Estimates, from a fitted model

# ML-estimated band gap [eV]; ML-estimated Debye temperature [kelvin]; ML-estimated formation energy [eV/atom]
MgSnP2 | 1.92 346 -0.42
H9OsN7Cl1.95Br0.05 | 2.74 250 -0.05
Cs1.6Rb0.4HgSe2H4O2 (space group Cccm) | 2.37 144 -0.90
Zn0.98Fe0.02S | 3.59 340 -1.04
Cs2NbGa5Ag2S12 | 2.51 221 -0.97
LaTeBr | 1.93 201 -2.01
NiMo0.2W0.8O4 | 2.51 439 -1.90
Rb3B6O10Cl | 6.84 434 -2.62